About these data: all values are estimated by a machine-learned model of the named method and are neither calculated nor measured. Some random noise has been added.

Density functional theory with ML-HSE06 puts the pairing energy (isolated defects minus complex) for neutral pair from neutral constituents for the Ba_Si-Ta_Ge complex in zinc-blende SiGe (ordered alloy) at about 3.32 eV.
As for Y on Si's site next to interstitial Co in diamond cubic Si (Fd-3m), the binding energy (positive if they attract) (between neutral defects) with ML-HSE06 comes out at 2.0 eV.
With exchange and correlation described by ML-HSE06, the binding energy (neutral pair from neutral constituents, positive = bound) for C on Ge's site next to Sr on Ge's site in diamond-cubic Ge (Fd-3m) is 1.3 eV.
According to ML-HSE06, the binding energy (positive if they attract) (between neutral defects) for a substitutional silicon dopant next to a substitutional zinc dopant (Si_Ge–Zn_Ge) in α-germanium equals about 0.10 eV.
According to ML-HSE06, the association energy for neutral defects (isolated defects minus complex) for a Cr–Re defect pair (Cr(i)–Re(Ge)) in Ge equals 2.2 eV.
ML-HSE06 binding energy of the added interstitial for a monovacancy with three Ge substituted in its first shell in silicon-I after capturing an extra N atom between lattice sites (remark: all defects neutral): 3.4 eV.
For the pairing energy (neutral pair from neutral constituents, positive if bound) of the In<sub>Si</sub>-Na<sub>Si</sub> associate in silicon-I, ML-HSE06 yields about 1.1 eV.
For the capture energy (drop in energy on adding one neutral interstitial to the neutral cluster) of the defect in germanium made by adding an interstitial Li atom to the Be3V complex, ML-HSE06 yields 1.7 eV.
The short answer is that the ML-HSE06 pairing energy for neutral defects (energy cost of separating the pair) for the O_i-Cu_Si associate in Si is 0.5 eV.
